Machine-learning estimates, not calculations

Crystal  Space group  System  Theory  Result
InGaZnO4  -  interstitial Ta atoms [+2], ordered crystalline  estimated r2SCAN  migration barrier 1.23 eV
NiSi2  Fm-3m  N on Si moving with a neighbouring V_Si, fluorite-type  surrogate r2SCAN  activation energy for migration 1.84 eV
WS2  P63/mmc  Br migration by the interstitial mechanism, bulk 2H, charge -1  surrogate r2SCAN  migration barrier 1.02 eV
Sc2O3  Ia-3  interstitial Mo diffusion, bixbyite, charge +1  surrogate r2SCAN  long-range migration barrier 1.99 eV
WSe2  -  Si in interstitial configuration in the +2 charge state, bulk 2H  ML-r2SCAN  activation energy for migration 1.27 eV
ZrO2  P21/c  interstitially diffusing B, q = -1, monoclinic  estimated r2SCAN  migration barrier 1.67 eV
zinc-blende ZnTe  -  interstitial Hf atoms in charge state +2  ML-predicted r2SCAN  hopping barrier for long-range diffusion 1.5 eV
GaAs  F-43m  O in interstitial configuration [0], zinc-blende  ML-r2SCAN  kinetic barrier to long-range diffusion 1.82 eV
rhombohedral LiTaO3  -  +2 state of vacancy-assisted S on O sites (with V_O)  ML-estimated r2SCAN  energy barrier for diffusion (excluding formation) 2.08 eV
SiC  F-43m  F_C–V_C complex with charge +1, 3C  estimated r2SCAN  hopping barrier for long-range diffusion 3.94 eV
orthorhombic Si2N2O  -  Ga_int(+3)  ML-predicted r2SCAN  migration barrier 0.71 eV
AlAs  F-43m  Sr migration by the interstitial mechanism, zinc-blende, charge +2  ML-HSE06  long-range migration barrier 1.55 eV
orthorhombic YF3  -  interstitial Pt atoms carrying total charge 0  ML-estimated r2SCAN  migration energy 1.17 eV
Ga2O3  C2/m  Au on interstitial sites, q = +3, β-phase  surrogate r2SCAN  kinetic barrier to long-range diffusion 1.05 eV
GeO2  -  +1 state of Co on interstitial sites, α-quartz  estimated r2SCAN  migration barrier 0.3 eV
polar orthorhombic HfO2  -  Hf-site B with an adjacent Hf vacancy, q = -5  ML-estimated r2SCAN  diffusion barrier 2.35 eV
GaSb  F-43m  Mn(Ga) diffusing via V(Ga) with charge +1, zinc-blende  ML-r2SCAN  migration barrier 1.5 eV
SiO2  -  C_i [-2], α-quartz  ML-predicted r2SCAN  kinetic barrier to long-range diffusion 1.98 eV
anatase TiO2  -  As on Ti moving with a neighbouring V_Ti in charge state -3  surrogate HSE06  activation energy for migration 2.52 eV
rhombohedral LaAlO3  -  mobile interstitial S [0]  ML-r2SCAN  energy barrier for diffusion (excluding formation) 1.14 eV
ZnSe  -  diffusing Mo interstitials, q = 0, zinc-blende  estimated r2SCAN  rate-limiting migration barrier 0.98 eV
CdTe  -  interstitial vanadium diffusion, q=+1  ML-r2SCAN  migration barrier 0.72 eV
GaN  P63mc  Br migration by the vacancy mechanism, wurtzite, on N's site, paired with a vacancy of N, charge +1  ML-estimated r2SCAN  long-range migration barrier 4.28 eV
HfSiO4  I41/amd  N(i)^+1, zircon-type  ML-predicted HSE06  energy barrier for diffusion (excluding formation) 2.07 eV